Surrogate-model predictions

formula & method & interfacial work of separation [J/m²] \\
\hline
P4/mmm NbIr (110)/P6$_3$/mmc Hf$_2$S (0001) stack & surrogate r2SCAN+rVV10 & 4.8 \\